C₂PdLa₃ (P1) by ML-r2SCAN => absorptive part of the interband relative permittivity at 1.25 eV 15.8
Sr3V12Ir2Pt (P-3m1) by ML-r2SCAN => absorptive part of the interband relative permittivity at 1.25 eV 35.9
Sr₆Al₆Ga₂Pt₇Au (P4̄m2) by ML-r2SCAN => absorptive part of the interband relative permittivity at 1.25 eV 23.8
Cu₄Ni₃As₄Pd₃ (F4̄3m) by ML-r2SCAN => absorptive part of the interband relative permittivity at 1.25 eV 19.1
Sn₃AsTeGe (P2₁/m) by ML-r2SCAN+rVV10 => absorptive part of the interband relative permittivity at 1.25 eV 29.3
SrRh4C2 (Cmmm) by ML-r2SCAN => absorptive part of the interband relative permittivity at 1.25 eV 26.9
Al3GaGe4Ir24 (P2/m) by ML-r2SCAN => absorptive part of the interband relative permittivity at 1.25 eV 35.1
Sc₂ZrInB (P4/mmm) by ML-r2SCAN => absorptive part of the interband relative permittivity at 1.25 eV 17.5
ScNi₅Si₂ (I4/mmm) by ML-r2SCAN => absorptive part of the interband relative permittivity at 1.25 eV 36.1
ScHf₃Zn₄ (Pmmm) by ML-r2SCAN => absorptive part of the interband relative permittivity at 1.25 eV 23.5
Sm₅Zn₆Cu₄ (Imma) by ML-r2SCAN => absorptive part of the interband relative permittivity at 1.25 eV 31.4
YScCo₂Ge₂ (P3̄m1) by ML-r2SCAN => absorptive part of the interband relative permittivity at 1.25 eV 21.2
Cr2C (P-31m) by ML-r2SCAN => absorptive part of the interband relative permittivity at 1.25 eV 33.9
HoCoSn2 (Amm2) by ML-r2SCAN => absorptive part of the interband relative permittivity at 1.25 eV 24.0
TaNbAuOs (C2) by ML-r2SCAN => absorptive part of the interband relative permittivity at 1.25 eV 35.3
SnSc₂Te₃ (P3̄m1) by ML-r2SCAN => absorptive part of the interband relative permittivity at 1.25 eV 10.7
LaAlCrGa₇Au₃ (R3m) by ML-r2SCAN => absorptive part of the interband relative permittivity at 1.25 eV 36.1
Ce2NiGa12 (P4/nbm) by ML-r2SCAN => absorptive part of the interband relative permittivity at 1.25 eV 36.2
La2Ir4Al3Sn (P-4m2) by ML-r2SCAN => absorptive part of the interband relative permittivity at 1.25 eV 25.3
Sc4Rh2Zn (R-3m) by ML-r2SCAN => absorptive part of the interband relative permittivity at 1.25 eV 22.9
ZnSi₂P₃ (Imm2) by ML-r2SCAN => absorptive part of the interband relative permittivity at 1.25 eV 0.91
SrMn₂FeGe₂Pt₂ (I4mm) by ML-r2SCAN => absorptive part of the interband relative permittivity at 1.25 eV 22.5
SrNi₈Zn₄ (I4/mmm) by ML-r2SCAN => absorptive part of the interband relative permittivity at 1.25 eV 32.6
Sc₂B₄IrPt₂Rh (I4̄m2) by ML-r2SCAN => absorptive part of the interband relative permittivity at 1.25 eV 19.5
Pd6Zn2Si (P-62m) by ML-r2SCAN => absorptive part of the interband relative permittivity at 1.25 eV 19.2
Au₂RhIrSn₄ (Amm2) by ML-r2SCAN => absorptive part of the interband relative permittivity at 1.25 eV 26.7
Ti₃ZnAl (Cmcm) by ML-r2SCAN => absorptive part of the interband relative permittivity at 1.25 eV 30.7
Sr3CrAs3 (P63/m) by ML-r2SCAN => absorptive part of the interband relative permittivity at 1.25 eV 3.87
Nb₂WGa (P4/mmm) by ML-r2SCAN => absorptive part of the interband relative permittivity at 1.25 eV 32.8
Mg2Ag2BiSb (P-6m2) by ML-r2SCAN+rVV10 => absorptive part of the interband relative permittivity at 1.25 eV 9.6
Zr3Ag2Al (P4/mmm) by ML-r2SCAN => absorptive part of the interband relative permittivity at 1.25 eV 29.6
Ti₃Ge₂IrAl₃ (P6̄2m) by ML-r2SCAN => absorptive part of the interband relative permittivity at 1.25 eV 28.8